Co2Si4As2Pd8Pt (Pmc21) by ML-r²SCAN -> bulk modulus 176 GPa